Rough figures, taken from calculations and perturbed at random

| crystal | symmetry | case | functional | remark | result |
|---|---|---|---|---|---|
| diamond cubic Si | Fd-3m | Al on Si's site next to Sn on Si's site | approximate HSE06 | Al_Si–Sn_Si(0) may not be converged | (-/0) level relative to the valence band maximum -0.06 eV |
| ferroelectric orthorhombic hafnium oxide | - | C substituting for O neighboring Ta substituting for Hf (C_O–Ta_Hf) | approximate HSE06 | some electrons of C_O–Ta_Hf(-5) may be the host's own; C_O–Ta_Hf(-5) may not be converged; some electrons of C_O–Ta_Hf(-7) may be the host's own; C_O–Ta_Hf(-7) may not be converged | (7-/5-) level relative to the valence band maximum 5.58 eV |